Compound; Functional; Remark; ΔE_f [eV/atom]
amorphous Si58Al42 oxynitride with 6% N; ML-r²SCAN+rVV10; a learned potential made the glass; -2.9
Si25.1Mg16.7O40.7N17.5 glass; ML-r²SCAN+rVV10; a learned potential made the glass; -2.4
germanium-arsenic-sulfur glass (10 at.% Ge, 16 at.% As and 74 at.% S); ML-r²SCAN+rVV10; a learned potential made the glass; -0.1
amorphous Co79Nb21; ML-DFT-r2SCAN; a learned potential made the glass; 0.1
amorphous Si87Zr13 oxynitride with 68% N; ML-r²SCAN+rVV10; a learned potential made the glass; -1.7
amorphous Hf40Zn32In28 oxide; ML-r²SCAN+rVV10; a learned potential made the glass; -2.6
amorphous As22Sb23Ga9Se46; ML-r²SCAN+rVV10; a learned potential made the glass; -0.2
amorphous Sc95Ti5 oxide; ML-r²SCAN+rVV10; a learned potential made the glass; -3.8
amorphous Si47Ca36La17 oxide; ML-r²SCAN+rVV10; a learned potential made the glass; -3.3
amorphous Ge58Y35K7 oxynitride with 50% N; ML-r²SCAN+rVV10; a learned potential made the glass; -1.7
gallium-germanium-tellurium-sulfur glass (5 at.% Ga, 49 at.% Ge, 35 at.% Te and 11 at.% S); ML-r²SCAN+rVV10; a learned potential made the glass; 0.0
Al23.7B7.6Y5.5Ga5.5O46.2N11.5 glass; ML-r²SCAN+rVV10; a learned potential made the glass; -2.6
amorphous Hf59Fe41 oxide; ML-r²SCAN+rVV10; a learned potential made the glass; -3.2
Sn-Si-Hf-In-O glass (cation ratio Sn:Si:Hf:In = 72:15:8:5); ML-r²SCAN+rVV10; a learned potential made the glass; -2.1
amorphous Y39As36Al25 oxide; ML-r²SCAN+rVV10; a learned potential made the glass; -2.9
glassy cobalt-germanium-phosphorus (68 at.% Co, 9 at.% Ge and 23 at.% P); ML-DFT-r2SCAN; a learned potential made the glass; -0.1